Estimates, from a fitted model

Key facts about Ti0.24V0.17Gd0.034La0.136Mn0.17Co0.17Fe0.08 [P63/mmc]
• ML-estimated lattice constant c: 6.12 angstroms
SbH$_{6}$B$_{2}$F$_{5}$ (room temperature) — ML-estimated volume per atom: 13.16 Å³